# Neural-network predictions for materials that may not exist

Q: What does ML-r²SCAN give for CaSiTeO6 in Pnma?
A: The mean linear thermal expansion at 300 K is 5.9 ppm/K.

Task: estimate the ML-r²SCAN, quasi-harmonic to first order result for FeGaO(BO3) in Pnma.
Answer: mean linear thermal expansion at 300 K by r2SCAN 8.5 10⁻⁶/K

Task: estimate the ML-r²SCAN result for Ca<sub>3</sub>YB<sub>24</sub> in Cmmm, #65.
Answer: mean linear thermal expansion at 300 K 4.7 ppm/K

Task: estimate the ML-r²SCAN, quasi-harmonic to first order result for ScZrZnIn in Pmmm, #47.
Answer: mean linear thermal expansion at 300 K by r2SCAN 11.2 10⁻⁶/K

Q: What does ML-r²SCAN, quasi-harmonic to first order give for La<sub>4</sub>N<sub>2</sub>Te<sub>2</sub>Se in C2/m, #12?
A: The mean linear thermal expansion at 300 K by r2SCAN is 10.3 10⁻⁶/K.

Task: estimate the ML-r²SCAN, quasi-harmonic to first order result for Sc<sub>4</sub>Mn<sub>5</sub>Al<sub>6</sub>W<sub>5</sub> in C2/m, #12.
Answer: mean linear thermal expansion at 300 K by r2SCAN 8.6 10⁻⁶/K

Task: estimate the ML-r²SCAN+rVV10 result for NpHAu<sub>2</sub>S<sub>2</sub> in C2/m, #12.
Answer: mean linear thermal expansion at 300 K 9.1 ppm/K

Q: What does ML-r²SCAN give for Ba5V3O13 in P63/m?
A: The mean linear thermal expansion at 300 K is 13.1 ppm/K.

Task: estimate the ML-r²SCAN, quasi-harmonic to first order result for RhNiGa in P3m1, #156.
Answer: mean linear thermal expansion at 300 K by r2SCAN 11.3 10⁻⁶/K

Task: estimate the ML-r²SCAN result for Zr<sub>6</sub>Si in Fmmm, #69.
Answer: mean linear thermal expansion at 300 K 7.6 ppm/K

Q: What does ML-r²SCAN give for HfRu in Pm-3m, #221?
A: The mean linear thermal expansion at 300 K is 6.2 ppm/K.

Task: estimate the ML-r²SCAN, quasi-harmonic to first order result for MnCo<sub>3</sub> in Fm-3m, #225.
Answer: mean linear thermal expansion at 300 K by r2SCAN 9.9 10⁻⁶/K

Task: estimate the ML-r²SCAN result for SiV<sub>3</sub> in Pm-3m, #221.
Answer: mean linear thermal expansion at 300 K 7.4 ppm/K

Task: estimate the ML-r²SCAN+rVV10 result for TiPSe in Immm.
Answer: mean linear thermal expansion at 300 K 10.7 ppm/K

Task: estimate the ML-r²SCAN result for Ba<sub>3</sub>Ca<sub>2</sub>Al<sub>12</sub>Si<sub>3</sub>Au<sub>5</sub> in P2<sub>1</sub>3, #198.
Answer: mean linear thermal expansion at 300 K 12.2 ppm/K

Q: What does ML-r²SCAN, quasi-harmonic to first order give for SrLu<sub>2</sub>O<sub>4</sub> in Pnma, #62?
A: The mean linear thermal expansion at 300 K by r2SCAN is 9.5 10⁻⁶/K.

Task: estimate the ML-r²SCAN, quasi-harmonic to first order result for Zn<sub>3</sub>Ag<sub>8</sub>Sn<sub>3</sub>P<sub>2</sub>S<sub>20</sub> in C2/c, #15.
Answer: mean linear thermal expansion at 300 K by r2SCAN 11.9 10⁻⁶/K

Task: estimate the ML-r²SCAN, quasi-harmonic to first order result for Ba<sub>3</sub>SrTiO<sub>6</sub> in Pc, #7.
Answer: mean linear thermal expansion at 300 K by r2SCAN 12.9 10⁻⁶/K

Q: What does ML-r²SCAN give for YSc<sub>4</sub>Be<sub>6</sub>N<sub>9</sub> in C2/c, #15?
A: The mean linear thermal expansion at 300 K is 8.4 ppm/K.

Task: estimate the ML-r²SCAN, quasi-harmonic to first order result for LiPO<sub>3</sub> in R3c, #161.
Answer: mean linear thermal expansion at 300 K by r2SCAN 16.8 10⁻⁶/K

Task: estimate the ML-r²SCAN, quasi-harmonic to first order result for CuNiV<sub>4</sub>O<sub>12</sub> in C2, #5.
Answer: mean linear thermal expansion at 300 K by r2SCAN 4.0 10⁻⁶/K

Task: estimate the ML-r²SCAN+rVV10, quasi-harmonic to first order result for BaGe<sub>2</sub>Ga<sub>2</sub> in P-3m1, #164.
Answer: mean linear thermal expansion at 300 K by r2SCAN 13.3 10⁻⁶/K

Q: What does ML-r²SCAN+U give for monoclinic GaPbSeO5 in P2_1/c, No. 14?
A: The mean linear thermal expansion at 300 K is 10.5 ppm/K.

Q: What does ML-r²SCAN, quasi-harmonic to first order give for La<sub>4</sub>Ir<sub>2</sub>Pd in I4/mmm, #139?
A: The mean linear thermal expansion at 300 K by r2SCAN is 9.6 10⁻⁶/K.

Task: estimate the ML-r²SCAN+rVV10 result for BeSe in P6<sub>3</sub>mc, #186.
Answer: mean linear thermal expansion at 300 K 7.4 ppm/K

Task: estimate the ML-r²SCAN, quasi-harmonic to first order result for NiW2O7 in Cc.
Answer: mean linear thermal expansion at 300 K by r2SCAN 5.9 10⁻⁶/K

Q: What does ML-r²SCAN+rVV10, quasi-harmonic to first order give for BiY<sub>3</sub>Te<sub>2</sub> in Immm, #71?
A: The mean linear thermal expansion at 300 K by r2SCAN is 12.3 10⁻⁶/K.

Task: estimate the ML-r²SCAN, quasi-harmonic to first order result for CaCo4Zn8 in I4/mmm.
Answer: mean linear thermal expansion at 300 K by r2SCAN 16.2 10⁻⁶/K

Task: estimate the ML-r²SCAN+rVV10, quasi-harmonic to first order result for Sc<sub>10</sub>As<sub>2</sub>PS<sub>5</sub> in R-3m, #166.
Answer: mean linear thermal expansion at 300 K by r2SCAN 10.5 10⁻⁶/K

Q: What does ML-r²SCAN, quasi-harmonic to first order give for AlTaN<sub>2</sub> in P3m1, #156?
A: The mean linear thermal expansion at 300 K by r2SCAN is 4.6 10⁻⁶/K.

Task: estimate the ML-r²SCAN, quasi-harmonic to first order result for Y<sub>2</sub>TaMnCoGeC<sub>2</sub> in I-4m2, #119.
Answer: mean linear thermal expansion at 300 K by r2SCAN 7.3 10⁻⁶/K

Q: What does ML-r²SCAN give for NaTaO3 in R3c?
A: The mean linear thermal expansion at 300 K is 11.3 ppm/K.